Within ML-r²SCAN+rVV10, the (11-1) surface of Si39P2Se40S39 (space group P1) is found to have an ionisation energy of 5.63 eV.

Within ML-r²SCAN+U, the (1 1 0) Cr2TiO5 surface (space group Cmcm) is found to have an ionisation energy of 5.62 eV.